To the reader: each result here is what a machine-learned model estimates the named functional would give, not a calculation or measurement. Some random noise has been added.

With surrogate r²SCAN, the interfacial segregation energy for a substitutional Zn atom at the plane of contact between Os and Si(001) (remark: an idealized interface) is -1.77 eV.
Note that the surrogate r²SCAN segregation energy (dopant energy at the best interface site minus that inside the semiconductor) for the As-on-Si substitution at the junction of a-ScTaO4 and Si(001) (remark: an idealized interface; a learned potential made the glass) is about -0.6 eV.
What does surrogate r²SCAN give for the dopant segregation energy of YGa2 on Si(111) with In at a site normally held by Si at the interface (remark: an idealized interface)? about -1.18 eV.
In this work, the best-site segregation energy for the Yb/Si(111) interface with substitutional In on the Si site (remark: an idealized interface) at the surrogate r²SCAN level is about -0.96 eV.
For an extra Pt atom between lattice sites at the buried interface of Ni2Si (Co2Si type)-covered Ge(110) (remark: an idealized interface), we find the surrogate r²SCAN segregation energy (energy change on moving the dopant from inside the semiconductor to its most stable interface site) to be -2.09 eV.
In this work, the segregation energy per dopant atom for the Ti3Ga/Si(111) interface with Zn on the Si sublattice (remark: an idealized interface) at the surrogate r²SCAN level is -2.0 eV.
[surrogate r²SCAN] The segregation energy (negative when the best interface site is more stable than a site inside the semiconductor) for substitutional Be at the interface that Si(001) forms with TaNi3 (remark: an idealized interface) is about -2.1 eV.
The value we adopt for the surrogate r²SCAN segregation energy (minimum dopant energy over interface sites minus its energy within the semiconductor) of a substitutional Se atom located at the SiGe(001)/Mo (bcc) boundary (remark: an idealized interface) is -2.43 eV.
Surrogate r²SCAN | a single C interstitial at the Al (fcc)/Ge(001) interface (remark: an idealized interface) | interfacial dopant segregation energy | -4.1 eV
The short answer is that the surrogate r²SCAN segregation energy (negative when the best interface site is more stable than a site inside the semiconductor) for Bi substituting for Si sitting between the a-Sc0.8Y0.2O1.5 film and the Si(001) surface (remark: an idealized interface; a learned potential made the glass) is about -0.9 eV.
Surrogate r²SCAN | P on a host lattice site at the Si(111) face beneath a layer of LaIr5 (remark: an idealized interface) | interfacial segregation energy (energy at the preferred interface site, taking the semiconductor interior as zero) | -1.0 eV
